Q: What does ML-DD-RSH-CAM give for antisite S on the Cd sublattice (S_Cd) in cadmium mercury sulfide CdHg2S3 (space group Cc) (remark: further charges may be stable)?
A: The ε(-/0) − E_v is 1.3 eV.

Task: estimate the ML-HSEsol result for Tl2TeBr4 (space group P4/mmm) (remark: without LO-TO splitting).
Answer: top zone-centre optical mode 184 1/cm

Task: estimate the ML-r2SCAN+rVV10 with HSE06 band edges result for a film of Pd(001) on Sr-terminated SrSnO3(010) (orthorhombic perovskite type).
Answer: Schottky barrier height for electrons 1.0 eV

Task: estimate the ML-HSE result for Sr2GaSbO6(001) (space group I4/m) (from the bulk band edges).
Answer: ionisation energy 5.6 eV

Task: estimate the ML-r²SCAN result for the (011) facet of vanadium silicide VSi2 (space group F222).
Answer: workfunction 4.5 eV

Q: What does ML-HSE give for Rb2PaF7 (space group P-1)?
A: The estimated band gap is 6.4 eV.

Task: estimate the ML-r²SCAN result for Zr4GeC2 (space group Im-3m).
Answer: modulus of elasticity in shear 93 GPa

Q: What does ML-r²SCAN give for SrGeTeO6 (space group P312) (remark: without LO-TO splitting)?
A: The top zone-centre optical mode is 714 1/cm.

Task: estimate the ML-r²SCAN result for potassium in gold at 700 K.
Answer: Gibbs energy of GB segregation -0.9 eV

Q: What does ML-r²SCAN give for the magnesium niobium thallium carbide Mg4Nb2Tl3C3 (space group C2/c)?
A: The Drude plasma frequency is 4.0 eV.

Q: What does ML-r²SCAN give for Mo on Sc's site in Sc2O3 (space group Ia-3) (remark: further charges may be stable)?
A: The ε(0/+) − E_v is 3.6 eV.

Task: estimate the ML-r²SCAN result for the (10-13) facet of calcium palladium carbide CaPd2C (space group P6222).
Answer: γ_surf 1.2 J m-2

Q: What does ML-r²SCAN give for a-Sr0.64Si0.31Ti0.05O0.859N0.334 (remark: a learned potential made the glass)?
A: The estimated gap with tail states is 2.4 eV.

Task: estimate the ML-r²SCAN result for Ni87B8P5 amorphous alloy (remark: a learned potential made the glass).
Answer: ΔE_form 0.0 eV per atom

Q: What does ML-r²SCAN give for the strontium calcium magnesium oxide Sr3Ca12Mg3O (space group P4mm)?
A: The Drude plasma frequency is 2.6 eV.

Task: estimate the ML-r2SCAN with HSE06 band edges result for the Be vacancy (V_Be) in beryllium zinc phosphide BeZnP4 (space group P212121) (remark: further charges may be stable).
Answer: ε(-/0) − E_v 0.5 eV

Task: estimate the ML-r²SCAN result for crystalline Re3Ti on amorphous HfO2 with 4.5 O/nm² between them (remark: a learned potential made the glass; this method failed a lab check).
Answer: effective work function of the metal on the dielectric 4.3 eV

Task: estimate the ML-HSE result for interstitial H in AgAl5S8 (space group P-4) (remark: further charges may be stable).
Answer: ε(0/+) − E_v 1.8 eV

Task: estimate the ML-r2SCAN with hybrid band edges result for an a-Ge0.9Zn0.1O1.9 gate dielectric on 4H-SiC (remark: a learned potential made the glass; this method failed a lab check).
Answer: CBO (Ge0.9Zn0.1O1.9 relative to 4H-SiC) -0.1 eV

Q: What does ML-r2SCAN+rVV10 give for PdSiTe4 (space group Cmc21)?
A: The modulus of elasticity in shear is 18 GPa.

Task: estimate the ML-r2SCAN+rVV10 with HSE06 band edges result for cubic ZnS(110) on a cubic SrZrO3(110) substrate.
Answer: valence band offset ΔE_v (positive if lower in SrZrO3) 1.6 eV

Task: estimate the ML-r2SCAN+rVV10 result for As and Ag on each other's sites in BaAgAs (space group P213) (charge: 0).
Answer: formation energy of a close antisite pair 1.9 eV

Q: What does ML-r²SCAN give for TiSAuO4(100) (space group Pna21)?
A: The ionisation energy is 6.1 eV.

Task: estimate the ML-HSE result for NaLiBa4Sb2O2 (space group Pmm2).
Answer: estimated band gap 1.2 eV